Neural-network predictions for materials that may not exist:

GaAsSb (Sb content 62.5%)/In0.0625Al0.6875Ga0.25As0.0625P0.75Sb0.1875 heterojunction, pseudomorphic on Si0.95Ge0.05(110) | ML-HSE06 + spin-orbit coupling (remark: this method failed a lab check) | electron barrier from the first layer into the second -0.01 eV
Al0.8125Ga0.1875P/In0.0625Ga0.9375As0.3125P0.6875 on Al0.75Ga0.25As(001) | ML-HSE06 + spin-orbit coupling (remark: this method failed a lab check) | electron barrier from the first layer into the second 0.44 eV